Machine-learning estimates (not calculations)

orthorhombic barium strontium tungsten oxide BaSrWO$_{5}$ (Pnma, #62), at 300 K / ML-r2SCAN / isotopically pure lattice thermal conductivity: 1.71 W/(m K)
Zn(0001)/LaScO$_{3}$(001) (orthorhombic perovskite structure) interface / ML-r²SCAN+rVV10 with HSE06 band edges / electron barrier: 2.32 eV
monoclinic Hf$_{7}$TeO$_{16}$ (Pc, #7), neutral Te vacancy, Te-rich / ML-r2SCAN / formation energy: 3.70 eV
monoclinic PtNIr$_{2}$ (Cm, #8), (010)-oriented surface / ML-r2SCAN / adsorption energy of S by r2SCAN: -2.16 eV
triclinic CaGe$_{2}$B$_{2}$O$_{8}$ (P-1, #2) / ML-DD-RSH-CAM / estimated band gap: 8.04 eV
cubic TiNiSn(100)/cubic MnSe(100) stack / ML-r²SCAN+rVV10 (remark: this method failed a lab check) / work of separation: 1.66 J/m²
monoclinic YZn$_{2}$InN$_{2}$O$_{2}$ (P2$_{1}$, #4) / ML-r2SCAN (remark: without LO-TO splitting) / highest zone-center phonon: 629 cm-1
In$_{0.125}$Ga$_{0.875}$As/Al$_{0.4375}$Ga$_{0.5625}$As$_{0.75}$P$_{0.25}$, pseudomorphic on GaAs(001) / ML-HSE06+SOC (remark: this method failed a lab check) / hole barrier from the first layer into the second: 0.39 eV
Cd2SnO4 (P21/c) / ML-DD-r²SCANH with spin-orbit coupling / estimated band gap: 2.73 eV
two-layer ScBiTe$_{3}$ / ML-r²SCAN+rVV10 (remark: this method failed a lab check) / work of separation: 0.286 J/m²
K3Mn2I2Cl5 (I4/mmm) / ML-r²SCAN+U+rVV10 / hole mass: 2.93 m_e
InP/In$_{0.9375}$Ga$_{0.0625}$As$_{0.5}$P$_{0.5}$, pseudomorphic on GaAs(110) / ML-HSE06+SOC (remark: this method failed a lab check) / hole barrier from the first layer into the second: -0.33 eV
a-SiO$_{2}$/a-HfO$_{2}$ interface with C–Na oxide interlayer (cation ratio 50:50) / ML-r2SCAN (remark: a learned potential made the glass; this method failed a lab check; the HfO2 is largely crystalline) / threshold shift: -1.251 V
LuCu7O12 (P3m1) / ML-r2SCAN / mean lattice thermal conductivity with one isotope of each element at 300 K by the Boltzmann equation in r2SCAN: 7.9 W/(m K)
Sc2ZrMo3 (P4/m), (110) surface / ML-r2SCAN / work function: 3.30 eV
orthorhombic rubidium ruthenium telluride Rb$_{2}$RuTe$_{2}$ (Pmc2$_{1}$, #26) / ML-HSE06 / electronic permittivity: 5.90
rhombohedral Y$_{4}$O$_{4}$(OH)$_{2}$Se (R-3m, #166) / ML-vdW-DF-cx / estimated band gap: 1.92 eV
monoclinic KLiP$_{2}$O$_{6}$ (C2/c, #15), (20-1)-oriented surface / ML-r2SCAN / ionization potential: 6.61 eV
WB2 on AlAs(001) / ML-r²SCAN with HSE06 band edges (remark: this method failed a lab check) / electron barrier: 0.75 eV
Cs2Ce(BO3)2 (R-3m), B on Ce's site / ML-r²SCAN with HSE06 band edges (remark: further charges may be stable) / transition level above valence band (+1/0): 1.00 eV
Tl in Ti at 800 K / ML-r2SCAN / free energy of segregation to grain boundaries: -0.33 eV
In$_{49}$Ge$_{21}$Sb$_{8}$Se$_{22}$ glass / ML-r²SCAN with HSE06's shift (remark: a learned potential made the glass; this method failed a lab check) / estimated Tauc gap: 0.28 eV
tetragonal neodymium titanium cadmium germanide Nd$_{2}$Ti$_{5}$CdGe$_{5}$ (I4/mmm, #139), Ge–Ti antisite pair, charge: 0 / ML-r2SCAN / energy to exchange two nearby atoms: 2.67 eV
AlGd on amorphous HfO2 / ML-r2SCAN (remark: a learned potential made the glass; this method failed a lab check) / effective work function: 3.35 eV
β-Al$_{0.25}$In$_{0.5}$Ga$_{1.25}$O$_{3}$/β-Al$_{0.75}$In$_{0.25}$GaO$_{3}$, pseudomorphic on β-Al$_{1.25}$In$_{0.25}$Ga$_{0.5}$O$_{3}$(001) / an ML model of a dielectric-dependent hybrid+SOC (remark: this method failed a lab check) / electron barrier from the first layer into the second: 0.68 eV
Sn$_{3}$S$_{97}$ glass / ML-r2SCAN (remark: a learned potential made the glass) / static dielectric constant: 4.97
monoclinic YbGe$_{6}$Se$_{8}$ (P2$_{1}$, #4) / ML-r2SCAN / plasma frequency: 0.96 eV
a-Al–Si–O–N (25.7 at.% Al, 17.1 at.% Si, 25.7 at.% O and 31.4 at.% N) / ML-r²SCAN with HSE06's shift (remark: a learned potential made the glass; this method failed a lab check) / estimated Tauc gap: 4.76 eV
Ca2HfSe4 (Pbam) / ML-r²SCAN+rVV10 / shear modulus: 29.4 GPa
ferrous pseudobrookite (iron dititanate) / ML-r²SCAN+U and HSE06 / static dielectric constant: 22.5
monolayer MoS2 on TaN(110) / ML-r²SCAN+rVV10 / unrelaxed work of separation: 1.71 J/m²
Ti(0001)/CaWO$_{4}$(001) (scheelite structure) interface / ML-r²SCAN+rVV10 (remark: this method failed a lab check) / work of separation: 2.75 J/m²